Approximate values from a learned model for known or invented materials:

1. CaMnCoGe2 in I-4m2: ML-r²SCAN plasma frequency 2.42 eV
2. NPd2P4 in Fddd, Pd_N–N_Pd double antisite, charge: 0: ML-r²SCAN energy to exchange two nearby atoms 1.43 eV